Within ML-r2SCAN+D4, a (011̄)-oriented triclinic CoMnS₃ surface in P1̄, triclinic is found to have an E_surf of 0.42 J m⁻².
a (110)-oriented tetragonal ordered BaTi₀.₅Zr₀.₅O₃ surface in I4/m, tetragonal was studied in ML-r2SCAN, where its E_surf equals 1.18 J m⁻².